{"formula": "PtMnOCl2", "sg": "P42/m", "xc": "ML-r²SCAN+rVV10", "electron band mass [mₑ]": 3.5}
{"formula": "Hg2InAlCl4", "sg": "Cm", "xc": "ML-r²SCAN+rVV10", "electron band mass [mₑ]": 0.38}
{"formula": "Ge2S5", "sg": "C2/c", "xc": "ML-r²SCAN+rVV10", "electron band mass [mₑ]": 0.90}
{"formula": "KBi", "sg": "P2_1/c", "xc": "ML-r²SCAN+rVV10", "electron band mass [mₑ]": 0.48}
{"formula": "SrTiRhO6", "sg": "P312", "xc": "ML-r²SCAN", "electron band mass [mₑ]": 5.5}
{"formula": "O10H12As2", "sg": "Cmcm", "xc": "ML-r²SCAN+rVV10", "electron band mass [mₑ]": 0.83}
{"formula": "Rb4ThFeCu4S8", "sg": "C2", "xc": "ML-r²SCAN", "electron band mass [mₑ]": 11.0}
{"formula": "Rb3I2F", "sg": "Immm", "xc": "ML-r²SCAN+rVV10", "electron band mass [mₑ]": 0.38}
{"formula": "AgMnCl4", "sg": "C2/c", "xc": "ML-r²SCAN+U+rVV10", "electron band mass [mₑ]": 3.9}
{"formula": "RbGdBr4", "sg": "C2/c", "xc": "ML-r²SCAN+U+rVV10", "electron band mass [mₑ]": 31}
{"formula": "CuSe2GaTe4", "sg": "I-42m", "xc": "ML-r²SCAN+rVV10", "electron band mass [mₑ]": 0.33}
{"formula": "Pb26BeS27", "sg": "I4/mmm", "xc": "ML-r²SCAN+rVV10", "electron band mass [mₑ]": 0.216}